{"formula": "NiZn/Si(110), with Cl segregation", "xc": "ML-r2SCAN with HSE06 band edges", "remark": "this method failed a lab check", "electron barrier [eV]": 0.42}
{"formula": "Pt(111) in contact with MgO(001)", "xc": "ML-r2SCAN+rVV10", "remark": "this method failed a lab check", "work of separation [J/m²]": 0.99}